* single-layer WS₂/Cu(100): ML-r²SCAN+rVV10 unrelaxed work of adhesion 0.9 J/m2
* single-layer WSe₂/Cu(111): ML-r²SCAN+rVV10 unrelaxed work of adhesion 0.8 J/m2
* single-layer SnS₂/CoSi₂(110): ML-r²SCAN+rVV10 unrelaxed work of adhesion 4.1 J/m2
* single-layer BiOI/Ni(111): ML-r²SCAN+rVV10 unrelaxed work of adhesion 0.7 J/m2
* single-layer MoSi₂N₄/Cu(111): ML-r²SCAN+rVV10 unrelaxed work of adhesion 0.4 J/m2
* single-layer MoSSe (Se side down)/NbSe₂: ML-r²SCAN+rVV10 unrelaxed work of adhesion 0.3 J/m2
* single-layer phosphorene/Ru(0001): ML-r²SCAN+rVV10 unrelaxed work of adhesion 3.8 J/m2
* single-layer SnO/Au(110): ML-r²SCAN+rVV10 unrelaxed work of adhesion 1.2 J/m2
* single-layer GeS/Ru(101̄0): ML-r²SCAN+rVV10 unrelaxed work of adhesion 3.8 J/m2
* single-layer PtTe₂/HfSiS: ML-r²SCAN+rVV10 unrelaxed work of adhesion 0.3 J/m2
* single-layer TiS₃/Rh(111): ML-r²SCAN+rVV10 unrelaxed work of adhesion 2.4 J/m2
* monolayer ZrSe3 on Pd(100): ML-r²SCAN+rVV10 unrelaxed work of adhesion 2.0 J/m2